Throughout this document, values are a machine-learned model's estimates of what the named functional would produce, not calculations or measurements. Some random noise has been added.

When the Pd₅B₂ (relaxed from COD 1525620)/Si(100) interface with the Mg_Si substitutional defect (remark: an idealized interface) is treated with estimated r²SCAN, the dopant segregation energy (positive if the dopant prefers the semiconductor interior to every interface site) is -4.1 eV.
We report the estimated HSE06 binding energy Eb (neutral defects, isolated defects minus complex) for the complex formed by Sn-site Zn and O-site F in α-stannous oxide (P4/nmm) as 0.34 eV.
Estimated r²SCAN | Se substituting for Si located at the Si(110)/ScIr (relaxed from COD 1537629) boundary (remark: an idealized interface) | interface segregation energy (referenced to the dopant inside the semiconductor, negative if the best interface site attracts it) | about -2.44 eV
Entry for a monovacancy with one Ga substituted in its first shell in diamond cubic Si (Fd-3m) after capturing an extra Co atom between lattice sites: estimated HSE06 neutral-interstitial binding energy = about 3.32 eV.
The short answer is that the estimated HSE06 association energy for neutral defects (positive if bound) for a pair made of B incorporated on the Ge sublattice and Cr at an interstitial site in α-quartz GeO2 is about 5.53 eV.
